Estimated by a model fitted to DFT

I4/mcm Hf2Si(101) on I-42m Ag2BaGeS4(100) by surrogate r2SCAN+rVV10 (remark: this method failed a lab check: work of separation) → work of separation 2.36 J/m²
SrMg2N2(10-11) [P-3m1] covered by CuAu(110) [P4/mmm] by surrogate r2SCAN+rVV10 (remark: this method failed a lab check: work of separation) → work of separation 1.38 J/m²
Pm-3m TmIn3(110) on Fm-3m ZrC(100) by surrogate r2SCAN+rVV10 → work of separation 1.86 J/m²
ZrTe2(0001) [P-3m1] covered by PtSn(10-11) [P6_3/mmc] by surrogate r2SCAN+rVV10 → work of separation 0.96 J/m²
AlGaN2(010) [Pmc2_1] [wurtzite (10-10)] covered by BaAu2O4(100) [I4_1/a] by surrogate r2SCAN+rVV10 → work of separation 2.04 J/m²
AuBr(001) [P4_2/ncm] covered by PtSb(10-10) [P6_3/mmc] by surrogate r2SCAN+rVV10 (remark: this method failed a lab check: work of separation) → work of separation 0.3 J/m²
P4/mmm CoPt(001) on Pm-3m ErMg(100) by surrogate r2SCAN+rVV10 → work of separation 4.4 J/m²
MgCN2(01-12) [R-3m] covered by Ti2AlC(0001) [P6_3/mmc] by surrogate r2SCAN+rVV10 (remark: this method failed a lab check: work of separation) → work of separation 1.76 J/m²
TaN(10-10) [P-6m2] covered by ZrTe3(10-1) [P2_1/m] by surrogate r2SCAN+rVV10 → work of separation 0.54 J/m²
Y2GeO5(20-1) [C2/c] covered by Sn(101) [I4_1/amd] by surrogate r2SCAN+rVV10 (remark: this method failed a lab check: work of separation) → work of separation 0.55 J/m²
Pm(0001) [P6_3/mmc] covered by YGa2(10-11) [P6/mmm] by surrogate r2SCAN+rVV10 → work of separation 2.26 J/m²
I4/mcm Ni2B(101) on Fm-3m Ag(111) by surrogate r2SCAN+rVV10 → work of separation 2.83 J/m²
Ti3AlC2(0001) [P6_3/mmc] covered by Cu3Au(110) [Pm-3m] by surrogate r2SCAN+rVV10 → work of separation 3.95 J/m²
BaTiO3(010) [Amm2] covered by PtIn2(111) [Fm-3m] by surrogate r2SCAN+rVV10 (remark: this method failed a lab check: work of separation) → work of separation 0.83 J/m²
Al3Sc(111) on B-ended ReB2(0001) (rhenium diboride structure) by surrogate r2SCAN+rVV10 (remark: this method has passed no lab check, and failed one on pairs that react) → work of separation 2.51 J/m²
Ca3SiO(001) [Pnma] covered by CoAl(110) [Pm-3m] by surrogate r2SCAN+rVV10 (remark: this method failed a lab check: work of separation) → work of separation 1.44 J/m²
Be(0001) on SiC(110) (zinc blende structure) by surrogate r2SCAN+rVV10 (remark: this method failed its lab check) → work of separation 2.7 J/m²
Al(111) on Ti-terminated Ti3AlC2(0001) (312 MAX type) by surrogate r2SCAN+rVV10 (remark: this method has passed no lab check, and failed one on pairs that react) → work of separation 3.68 J/m²
CdTe(100) [F-43m] covered by Ca(111) [Fm-3m] by surrogate r2SCAN+rVV10 (remark: this method failed a lab check: work of separation) → work of separation 1.45 J/m²
Tm(0001) [P6_3/mmc] covered by Mo2GaC(0001) [P6_3/mmc] by surrogate r2SCAN+rVV10 → work of separation 4 J/m²
LaAlO3(110) [Pm-3m] covered by ScSi(010) [Cmcm] by surrogate r2SCAN+rVV10 (remark: this method failed a lab check: work of separation) → work of separation 1.92 J/m²
Ag(001) on WSi2(110) (molybdenum disilicide type) by surrogate r2SCAN+rVV10 (remark: this method has passed no lab check, and failed one on pairs that react) → work of separation 2.28 J/m²
Cu3TaSe4(100) [P-43m] covered by ScSe(100) [Fm-3m] by surrogate r2SCAN+rVV10 (remark: this method failed a lab check: work of separation) → work of separation 1.19 J/m²
Sr2Nb5O9(001) [P4/mmm] covered by Ga(111) [Cmce] by surrogate r2SCAN+rVV10 → work of separation 1.08 J/m²